# Values estimated by a neural network for possibly hypothetical materials (not first-principles results)

According to ML-DFT (r2SCAN), Pd7Rh2Ir2 in No. 166 has a plasma frequency of 5.82 eV.
According to ML-r²SCAN with HSE06's shift, amorphous Zr86Ca14 oxynitride with 48% N (remark: a learned potential made the glass; this method failed a lab check) has a predicted optical band gap Eg from the Tauc plot of 3.04 eV.
At the ML-DFT (r2SCAN) level, HfO2 with a crystalline Ta3HfC4 metal gate (remark: a learned potential made the glass; this method failed a lab check) shows a gate electrode EWF of 3.88 eV.
At the ML-DFT (r2SCAN) level, SrCaV2O7 in No. 11 shows a bulk modulus B0 of 60 GPa.
At the ML-DFT (r2SCAN) level, BaZn2(AsO4)2 in No. 15 shows a predicted energy gap of 3.84 eV.
According to ML-r²SCAN+rVV10, Rb2Ag2ThS4 in No. 12 has a mh* of 1.19 m₀.
According to ML-DFT (r2SCAN), the (110) facet of Li3UPu2S6 in No. 12 has an E_surf of 0.66 J m-2.
At the ML-r²SCANh level, PtSbP in No. 7 shows a formation energy per atom of -0.63 eV per atom.